| Compound | Functional | Remark | Electron barrier height [eV] |
|---|---|---|---|
| H-terminated diamond(100)–PtSi interface | ML-r2SCAN with HSE06 band edges | this method failed a lab check | 4.90 |
| 4H-SiC(000-1)–GdB$_{2}$ interface | ML-r2SCAN with HSE06 band edges | this method failed a lab check; 4f levels left out | 2.32 |
| H-terminated diamond(100)–Pt$_{3}$In interface | ML-r2SCAN with HSE06 band edges | this method failed a lab check | 4.87 |
| Nb3Te on SiGe(110) | ML-r2SCAN with HSE06 band edges | this method failed a lab check | 0.64 |
| Ga$_{2}$AsP(001)–PtAl$_{2}$ interface | ML-r2SCAN with HSE06 band edges | this method failed a lab check | 1.16 |
| Ta2Co on AlGaN2(0001) | ML-r2SCAN with HSE06 band edges | this method failed a lab check | 1.05 |
| AlGaSb$_{2}$(001)–YGa$_{2}$ interface | ML-r2SCAN with HSE06 band edges | this method failed a lab check | 0.33 |
| 4H-SiC(000-1)–HfPt$_{3}$ interface | ML-r2SCAN with HSE06 band edges | this method failed a lab check | 1.09 |
| Ga$_{2}$AsP(110)–WNi$_{4}$ interface | ML-r2SCAN with HSE06 band edges | this method failed a lab check | 1.09 |
| GaN(0001)–YRh interface | ML-r2SCAN with HSE06 band edges | this method failed a lab check | 0.80 |
| CdZnTe$_{2}$(001)–IrGe interface | ML-r2SCAN with HSE06 band edges | this method failed a lab check | 0.72 |
| CdSe(000-1)–ScSe interface | ML-r2SCAN with HSE06 band edges | this method failed a lab check | -0.04 |
| TiGa3 on Si(110) | ML-r2SCAN with HSE06 band edges | this method failed a lab check | 0.44 |
| diamond(111)–ZrH interface | ML-r2SCAN with HSE06 band edges | this method failed a lab check | 4.24 |
| ZnO(0001)–ScAs interface | ML-r2SCAN with HSE06 band edges | this method failed a lab check | -0.71 |
| 4H-SiC(0001)–NbS interface | ML-r2SCAN with HSE06 band edges | this method failed a lab check | 0.32 |
| Si(110)–HfW$_{2}$ interface, with interfacial Sr | ML-r2SCAN with HSE06 band edges | this method failed a lab check | 0.33 |
| Ge(111)–CaSn$_{3}$ interface | ML-r2SCAN with HSE06 band edges | this method failed a lab check | 0.50 |
| PdCu on 6H-SiC(0001) | ML-r2SCAN with HSE06 band edges | this method failed a lab check | 1.35 |
| diamond(100)–Er$_{5}$Ga$_{3}$ interface | ML-r2SCAN with HSE06 band edges | this method failed a lab check; 4f levels left out | 4.25 |
| 4H-SiC(000-1)–YSn$_{3}$ interface | ML-r2SCAN with HSE06 band edges | this method failed a lab check | 2.32 |
| RhIn on Si(001) | ML-r2SCAN with HSE06 band edges | this method failed a lab check | 0.65 |
| c-BN(001)–TiP interface | ML-r2SCAN with HSE06 band edges | this method failed a lab check | 3.21 |
| Pd3B on O-terminated diamond(001) | ML-r2SCAN with HSE06 band edges | this method failed a lab check | 2.83 |